formula & space group & theory & mean phonon frequency [1/cm] \\
\hline
Na2ThSi2O7 & P-1 & ML-r²SCAN & 409 \\
ordered Rb$_{0.5}$Na$_{1.5}$O & C2/m & ML-r²SCAN & 212 \\
Ba$_3$Ce$_2$V$_2$Zn$_2$Sb$_{10}$ & P-1 & ML-r2SCAN+rVV10 & 112 \\
BeBi3CuS6 & Pmc21 & ML-r²SCAN & 193 \\
C$_3$H$_6$MnN$_4$O$_4$ & Pca2$_1$ & ML-r2SCAN+rVV10 & 1006 \\
ordered Cd$_{0.4}$Mg$_{0.6}$O & Cmmm & ML-r²SCAN & 310 \\
Y₂MnTe₄ & I4̄2m & ML-r2SCAN+rVV10 & 114 \\
ONiAs & P4/nmm & ML-r²SCAN & 253 \\
AgZn$_2$AlTe$_4$ & I-42m & ML-r2SCAN+rVV10 & 137 \\
SrSO4 & Pnma & ML-r2SCAN+U & 474 \\
Ba$_2$VCu$_8$Ni & P6$_3$/mmc & ML-r²SCAN & 141 \\
RbTlGeSeS$_2$ & C2/m & ML-r2SCAN+rVV10 & 144 \\
Ca$_4$MgS$_5$ & P4$_2$/mmc & ML-r²SCAN & 201 \\
Zn$_2$LaNbN$_4$ & Pmn2$_1$ & ML-r²SCAN & 328 \\
Yb$_2$Cu$_2$O$_5$ & Pna2$_1$ & ML-r²SCAN & 307 \\
Cd$_2$GaCr$_3$O$_8$ & R-3m & ML-r2SCAN+rVV10 & 376 \\
LuSc$_3$O$_6$ & R-3 & ML-r²SCAN & 360 \\
Ca3(AlO3)P & P63/mmc & ML-r²SCAN & 316 \\
K$_6$Ti$_{12}$Ge$_4$Mo$_2$O$_{39}$ & Pm & ML-r2SCAN+U & 370 \\
BaRuF$_6$ & P-1 & ML-r²SCAN & 268 \\
SrSn$_2$O$_3$ & Pcca & ML-r²SCAN & 261 \\
Ir2AlSi & Fm-3m & ML-r²SCAN & 214 \\
Ca$_8$LaMg$_7$In$_2$ & P6mm & ML-r²SCAN & 135 \\
CeOF & P4/nmm & ML-r²SCAN & 250 \\